Ba2Sr2AgF10 (Immm)
functional: ML-r²SCAN
mean electron effective mass: 8.3 m_e

Na<sub>3</sub>In<sub>4</sub>AgF<sub>16</sub> (No. 14)
functional: ML-r²SCAN
mean electron effective mass: 0.57 m_e

HgGeSe (No. 31)
functional: ML-r2SCAN+rVV10
mean electron effective mass: 0.261 m_e

Rb3Tl2Cl9 (R-3c)
functional: ML-r2SCAN+rVV10
mean electron effective mass: 0.61 m_e